Machine-learning estimates, not calculations

hexagonal WN(0001) grown on B2 TbMg(111) by ML-estimated r2SCAN+rVV10 => ideal work of separation (W_sep) 4.13 J m-2
CaCu5-type YCo₅(101̄0) grown on chalcopyrite AgInTe₂(110) by ML-estimated r2SCAN+rVV10 (remark: this method failed a lab check: work of separation) => ideal work of separation (W_sep) 1.9 J m-2
Ir(001)/BaSO₄(100) by ML-estimated r2SCAN+rVV10 (remark: this method failed a lab check: a work of adhesion's change between two substrates) => separation work 0.7 J m-2
orthorhombic ZrTe₅(010) grown on tetragonal Bi₂O₂Te(101) by ML-estimated r2SCAN+rVV10 (remark: this method failed a lab check: work of separation) => ideal work of separation (W_sep) 0.28 J m-2